Machine-learning estimates, not calculations

1. R32 Ni3Se2(10-11) on C2/c CaGa4O7(100): ML-estimated r2SCAN+rVV10 (remark: this method failed a lab check: work of separation) work of separation 0.92 J/m²
2. CuZn(110)/monoclinic tungsten trioxide-type WO3(010): ML-estimated r2SCAN+rVV10 (remark: this method failed a lab check: a work of adhesion's change between two substrates) work of separation 0.84 J/m²
3. rhombohedral RbTmO2(10-14)/hexagonal CdSe(11-20): ML-estimated r2SCAN+rVV10 work of separation 0.6 J/m²
4. fcc Pt(111)/rhombohedral SnSb2Te4(0001): ML-estimated r2SCAN+rVV10 (remark: this method failed a lab check: work of separation) work of separation 1.66 J/m²
5. cubic NaF(100)/tetragonal SnO2(110): ML-estimated r2SCAN+rVV10 work of separation 1 J/m²
6. Pnma TiB(001) on Fd-3m ZnGa2O4(100): ML-estimated r2SCAN+rVV10 (remark: this method failed a lab check: work of separation) work of separation 4.61 J/m²
7. Os(0001)/Ti-terminated tetragonal perovskite-type PbTiO3(100): ML-estimated r2SCAN+rVV10 (remark: this method failed a lab check: a work of adhesion's change between two substrates) work of separation 2.03 J/m²
8. tetragonal BaNb4O6(001)/tetragonal KN3(001): ML-estimated r2SCAN+rVV10 (remark: this method failed a lab check: work of separation) work of separation 0.86 J/m²